About these data: all values are estimated by a machine-learned model of the named method and are neither calculated nor measured. Some random noise has been added.

Evaluating the minimum segregation energy (interface minus semiconductor interior, at the most favourable site) for an interstitial aluminum atom sitting between the In film and the Si(111) surface (remark: an idealized interface) with ML-r²SCAN gives about -2.2 eV.
Within ML-r²SCAN, the interfacial segregation energy (energy at the preferred interface site, taking the semiconductor interior as zero) for interstitial titanium placed at the Mo3Ga-on-Si(001) interface (remark: an idealized interface) comes to -3.2 eV.
Density functional theory with ML-r²SCAN puts the dopant segregation energy for tellurium on the Si sublattice at the Si(110) face beneath a layer of PdSi (remark: an idealized interface) at about -2.3 eV.
Method: ML-r²SCAN; property: segregation energy (final minus initial energy as the dopant leaves the semiconductor interior for the best interface site); structure: an extra nitrogen atom between lattice sites at the buried interface of Er5Si3-covered Si(111) (remark: an idealized interface); value: -3.60 eV.
Note on an interstitial chromium atom at the plane of contact between a-Y0.8Sr0.2O1.4 and Si(001) (remark: an idealized interface; a learned potential made the glass): solute segregation energy (energy with the dopant at its preferred interface site less that with it in the semiconductor) with ML-r²SCAN is about 0.6 eV.
If you need the interfacial dopant segregation energy for aluminum at a site normally held by Si at the boundary between Si(110) and a film of MoNi3 (relaxed from COD 1522820) (remark: an idealized interface), ML-r²SCAN gives about -1.6 eV.
According to ML-r²SCAN, the segregation energy for molybdenum at an interstitial site at the interface between Mo and Si(001) (remark: an idealized interface) equals about -2.21 eV.
Here the segregation energy (energy change on moving the dopant from inside the semiconductor to its most stable interface site) for an interstitial vanadium atom at the junction of Ba and Si(001) (remark: an idealized interface) is given by ML-r²SCAN as -0.9 eV.
Modelling the Zr5Ge3 (Mn5Si3 type)/Ge(111) heterointerface hosting substitutional arsenic on the Ge site (remark: an idealized interface) with ML-r²SCAN, one finds that the best-site segregation energy (interface minus semiconductor interior) is about -1.71 eV.
The predicted segregation energy (dopant energy at the best interface site minus that inside the semiconductor) for CaGe on Si(001) with gallium occupying one Si site at the interface (remark: an idealized interface), using ML-r²SCAN, is -1.1 eV.
In the ML-r²SCAN description of the Li_i defect at the interface between Hf3Si2 and Si(001) (remark: an idealized interface), the segregation energy is -0.05 eV.
Q: What is the ML-r²SCAN bulk-to-interface transfer energy (dopant energy at the best interface site minus that in the semiconductor) for beryllium at a site normally held by Si at the junction of Zr5Ge3 (Mn5Si3 type) and Si(001) (remark: an idealized interface)? A: -2.00 eV.
The bulk-to-interface segregation energy for the Re/SiGe(001) interface with an interstitial sulfur atom (remark: an idealized interface), according to ML-r²SCAN, is about -3.68 eV.
We report the ML-r²SCAN energy of segregation (dopant at the optimal interface site minus dopant in the semiconductor) for the La (fcc)/Si(111) interface with sulfur at an interstitial site (remark: an idealized interface) as -4.7 eV.
In the ML-r²SCAN description of substitutional aluminum at the interface of TaNi3 on Si(001) (remark: an idealized interface), the segregation energy is -1.29 eV.
Note that the ML-r²SCAN bulk-to-interface segregation energy for one fluorine atom in an interstitial position at the Ge(111) face beneath a layer of Ni2P (remark: an idealized interface) is -0.9 eV.
Q: What is the ML-r²SCAN bulk-to-interface segregation energy for an interface between Hf5Ge3 (Mn5Si3 type) and Si(110) containing the selenium-on-Si substitution (remark: an idealized interface)? A: -2.89 eV.
